Values estimated by a neural network (not calculations):

Q: What does ML-HSE06 + SOC give for the AlAs0.8125Sb0.1875–In0.625Al0.375As0.5Sb0.5 heterointerface grown on GaSb(001) (remark: this method failed a lab check)?
A: The valence band offset ΔEv (positive if lower in the second layer) is -0.28 eV.

Q: What does ML-HSE06 + SOC give for the Si0.125Ge0.875–Ge heterointerface grown on GaAs(110) (remark: this method failed a lab check)?
A: The valence band offset ΔEv (positive if lower in the second layer) is -0.09 eV.

Q: What does ML-HSE06 + SOC give for the In0.5Al0.5As–Zn0.8125Cd0.0625Mg0.125Se heterointerface grown on InP(001) (remark: this method failed a lab check)?
A: The valence band offset ΔEv (positive if lower in the second layer) is 0.62 eV.

Q: What does ML-HSE06 + SOC give for the GaSb–Al0.375Ga0.625Sb heterointerface grown on InAs(001) (remark: this method failed a lab check)?
A: The valence band offset ΔEv (positive if lower in the second layer) is 0.16 eV.